Estimated by a model fitted to DFT

[surrogate r2SCAN+rVV10] film of magnesium(0001) on Al-terminated aluminum diboride (0001) (aluminium diboride type) (remark: this method has passed no lab check, and failed one on pairs that react): ideal work of separation = 1.45 J m-2
[surrogate r2SCAN+rVV10] Pm-3m CuAu3(110) on P4/nmm AgLaOS(001) (remark: this method failed a lab check: work of separation): ideal work of separation = 1.87 J m-2
[surrogate r2SCAN+rVV10] rhombohedral strontium nitride iodide (101̄4) covered by AlB2-type ytterbium disilicide (112̄0) (remark: this method failed a lab check: work of separation): ideal work of separation = 0.79 J m-2
[surrogate r2SCAN+rVV10] P-Ti₃AlC(100) covered by cubic FeCo(110): ideal work of separation = 4.34 J m-2